Machine-learning estimates, not calculations

rutile GeO2 (P42/mnm), N on O's site next to Zn on Ge's site / estimated HSE06 (remark: shallow levels aren't counted) / charge-state transition level (3+/2+) referenced to the VBM 0.88 eV
alpha-quartz SiO2 (P3221, no. 154), complex formed by silicon-site lithium and silicon-site cadmium / ML-HSE06 / binding energy of the complex (isolated defects minus complex) for Fermi level at the conduction band minimum -2.82 eV
HfO2 (Pca21), Li on Hf's site next to Te on O's site / estimated HSE06 / binding energy of the complex (isolated defects minus complex) for (Li_Hf–Te_O)^1+ formed from Li_Hf^1- + Te_O^2+ 4.77 eV
LiTaO3 (R3c), H migration by the interstitial mechanism, rhombohedral, charge -1 / ML-estimated r²SCAN / migration barrier 0.92 eV
As1 Ga1, O_i diffusion, 2- charge state / ML-predicted r²SCAN / migration barrier 1.79 eV
Si, complex formed by a substitutional titanium impurity and a substitutional scandium impurity / estimated HSE06 / binding energy of the complex (isolated defects minus complex) for Fermi level in the middle of the gap 0.23 eV
wurtzite GaN (P63mc), Sn on Ga's site next to interstitial Cr / ML-predicted HSE06 / binding energy of the complex (isolated defects minus complex) for (Sn_Ga–Cr_i)^4+ formed from Sn_Ga^1+ + Cr_i^3+ -1.65 eV
rhombohedral LaAlO3, complex formed by a missing aluminum atom and lanthanum-site tin / ML-estimated HSE06 (remark: shallow levels aren't counted) / charge-state transition level (2−/4−) referenced to the VBM 4.33 eV
monoclinic ZrO2, complex formed by zirconium-site tungsten and zirconium-site niobium / ML-estimated HSE06 / binding energy of the complex (isolated defects minus complex) for neutral pair from neutral constituents 0.09 eV
4H-SiC (P63mc, no. 186), complex formed by an interstitial nitrogen atom and carbon-site chromium / ML-estimated HSE06 (remark: shallow levels aren't counted) / charge-state transition level (0/1−) referenced to the VBM 2.31 eV
Al1 N1, complex formed by a missing nitrogen atom and aluminum-site tungsten / surrogate HSE06 / binding energy of the complex (isolated defects minus complex) for Fermi level at the conduction band minimum 2.96 eV
rutile SnO2 (P42/mnm, no. 136), Mn_i diffusion, 1+ charge state / ML-r²SCAN / migration barrier 0.45 eV